1. Au(001)/zabuyelite-type Li2CO3(001) interface: ML-r2SCAN+rVV10 with HSE06 band edges n-type Schottky barrier 4.46 eV
2. Cu(111)/scheelite-type LiYF4(112) interface: ML-r2SCAN+rVV10 with HSE06 band edges n-type Schottky barrier 4.26 eV
3. Fe(110)/cuprite-type Cu2O(111) interface: ML-r2SCAN+rVV10 with HSE06 band edges n-type Schottky barrier 0.90 eV
4. Ag(001) on LaOCl(001) (matlockite structure): ML-r2SCAN+rVV10 with HSE06 band edges n-type Schottky barrier 1.44 eV
5. Os(0001)/Zr-terminated orthorhombic perovskite-type SrZrO3(101) interface: ML-r2SCAN+rVV10 with HSE06 band edges n-type Schottky barrier 2.34 eV
6. Ir(111)/olivine-type BeAl2O4(101) interface: ML-r2SCAN+rVV10 with HSE06 band edges n-type Schottky barrier 5.15 eV
7. Cu3Au(111) on Li-ended LiAlO2(101) (γ-LiAlO2 structure): ML-r2SCAN+rVV10 with HSE06 band edges n-type Schottky barrier 3.03 eV
8. Co(0001)/fluorite-type SrF2(111) interface: ML-r2SCAN+rVV10 with HSE06 band edges n-type Schottky barrier 3.45 eV